Estimates for ideal, clean interfaces

Within ML-estimated r2SCAN+rVV10, cubic TiW(110) [bcc (110)] grown on hexagonal Co(10-11) is found to have a W_sep of 5.3 J/m2.
Imma BaAg2(112) on Imma Zn2SnO4(001) [spinel (100)] was studied in ML-estimated r2SCAN+rVV10 (remark: this method failed a lab check: work of separation), where its W_sep equals 1.8 J/m2.
Within ML-estimated r2SCAN+rVV10, hexagonal Zr5Si3(10-10) grown on body-centered tetragonal In(101) is found to have a W_sep of 2.7 J/m2.
Within ML-estimated r2SCAN+rVV10, P63/mmc MnSb(10-10) on P-6m2 NbN(10-11) is found to have a W_sep of 2.4 J/m2.
tetragonal Si3Ge(110) [diamond structure (100)] grown on tetragonal LaCuOSe(102) was studied in ML-estimated r2SCAN+rVV10, where its W_sep equals 0.8 J/m2.
tetragonal MnAl(001) grown on spinel Co3O4(100) was studied in ML-estimated r2SCAN+rVV10 (remark: this method failed a lab check: work of separation), where its W_sep equals 3.5 J/m2.
cubic Ge(110) grown on antifluorite Mg2Si(111) was studied in ML-estimated r2SCAN+rVV10, where its W_sep equals 1.1 J/m2.
Pnma HfSi(001) on Im-3m Na(110) was studied in ML-estimated r2SCAN+rVV10, where its W_sep equals 1.1 J/m2.
Within ML-estimated r2SCAN+rVV10, hexagonal LaCu2(10-11) grown on CsCl-type SmRh(110) is found to have a W_sep of 2.3 J/m2.
tetragonal MnGa(001) grown on C49 ZrSi2(010) was studied in ML-estimated r2SCAN+rVV10, where its W_sep equals 3.7 J/m2.
cubic NbC(100) grown on tetragonal PdHg(110) was studied in ML-estimated r2SCAN+rVV10, where its W_sep equals 1.5 J/m2.
ZrSi2-type HfGe2(010) grown on tetragonal Hf5Te4(110) was studied in ML-estimated r2SCAN+rVV10, where its W_sep equals 1.7 J/m2.
AlB2-type ThNi2(0001) grown on orthorhombic W2C(101) was studied in ML-estimated r2SCAN+rVV10, where its W_sep equals 4.7 J/m2.
Within ML-estimated r2SCAN+rVV10, cubic Ca(100) grown on monoclinic CuAl(10-1) is found to have a W_sep of 2.2 J/m2.
the Ni2Si(101) (Co2Si structure)–Cr(110) interface was studied in ML-estimated r2SCAN+rVV10 (remark: this method has passed no lab check, and failed one on pairs that react), where its W_sep equals 4.3 J/m2.
Within ML-estimated r2SCAN+rVV10, cubic SrPd2(111) grown on orthorhombic LaRh(010) is found to have a W_sep of 1.7 J/m2.
Fm-3m Pd(100) on P63/mmc Zr2InN(10-10) was studied in ML-estimated r2SCAN+rVV10, where its W_sep equals 3.3 J/m2.
F-43m SiC(100) on Pm-3m Na3OCl(110) was studied in ML-estimated r2SCAN+rVV10, where its W_sep equals 0.6 J/m2.
Within ML-estimated r2SCAN+rVV10, cubic Si(110) grown on tetragonal PdS(101) is found to have a W_sep of 2.1 J/m2.
Pbcn Mo2C(101) on Cmcm TaB(001) was studied in ML-estimated r2SCAN+rVV10, where its W_sep equals 4.9 J/m2.
γ′-Cu3Al(100) grown on cubic ZnSe(110) was studied in ML-estimated r2SCAN+rVV10 (remark: this method failed a lab check: work of separation), where its W_sep equals 0.9 J/m2.
Within ML-estimated r2SCAN+rVV10, cubic FeCo(110) grown on fcc Ac(110) is found to have a W_sep of 2.5 J/m2.
Within ML-estimated r2SCAN+rVV10, Cu(111) on NaF(110) (rock salt structure) (remark: this method failed a lab check: a work of adhesion's change between two substrates) is found to have a W_sep of 0.5 J/m2.
Within ML-estimated r2SCAN+rVV10, tetragonal Bi2O2Te(101) grown on marcasite-type OsSb2(010) is found to have a W_sep of 0.4 J/m2.